Output of a DFT surrogate for materials that may not exist (not first-principles results).

formula	space group	case	method	remark	result
Sc2CuGe2Pt	I-4	(100) surface	ML-r2SCAN	-	work function 4.05 eV
Y2Pt6CuB (0001)	#166	-	ML-r2SCAN	-	work function 4.50 eV
Cr(110) on a Cu2O(111) substrate	-	-	ML-r²SCAN+rVV10 with HSE06 band edges	-	electron barrier 0.83 eV
Rb5Zr6InS3O13	#11	-	ML-HSE06	-	estimated band gap 3.36 eV
CaPt2SnSi	#129	-	ML-r2SCAN	-	plasma frequency 4.93 eV
Yb5CuAu4	#5	-	ML-r2SCAN	-	mean linear thermal expansion at 300 K 15.6 ppm/K
ZnMnPbF6	#1	-	ML-r²SCAN+U	without LO-TO splitting	highest zone-center phonon 470 cm⁻¹
Li2As4O11 (010)	#12	-	ML-r²SCAN+U+rVV10	-	surface energy 0.88 J/m²
Pnnm CrB4(101) on F-43m AlP(100)	-	-	ML-r²SCAN+rVV10	this method failed a lab check	work of separation 2.19 J/m²
BaTiO3/PbSnO3 heterojunction, strained to La0.5Y0.5ScO3 (001)	-	-	an ML model of a dielectric-dependent hybrid + spin-orbit coupling	this method failed a lab check	hole barrier from the first layer into the second -0.23 eV
BaGeF6(01-12) [R-3m] with a TiB2(10-11) [P6/mmm] overlayer	-	-	ML-r²SCAN+rVV10 with HSE06 band edges	this method failed a lab check	electron barrier 1.84 eV
Au4GeIn	F-43m	-	ML-r2SCAN	-	estimated band gap 0.00 eV
SrCaSn2Ge2Te10	C2/c	-	ML-r2SCAN	-	electron effective mass 0.45 electron masses
sodium niobate	#33	-	ML-PBEsol	-	electronic permittivity 5.53
crystalline Ru3ZrN4 on amorphous HfO2	-	-	ML-r2SCAN	a learned potential made the glass; this method failed a lab check	effective work function 4.03 eV
Sr2PdO7	#115	-	ML-r2SCAN	-	formation energy -1.22 eV per atom